{"formula": "ZnMo₂ScGe₂", "sg": "No. 12", "xc": "ML-r2SCAN meta-GGA", "Drude plasma frequency [eV]": 2.37}
{"formula": "Zn₂Ir₂Ru₂NbZr", "sg": "No. 115", "xc": "ML-r2SCAN meta-GGA", "Drude plasma frequency [eV]": 4.12}